Calculated results with some random noise added

m-HfO2, (S_O–V_Hf) defect complex by approximate DFT-HSE06 (remark: S_O–v_Hf(0) can rearrange into a lower defect; S_O–v_Hf can rearrange into a lower defect) -> transition level above valence band (0/-2) 3.62 eV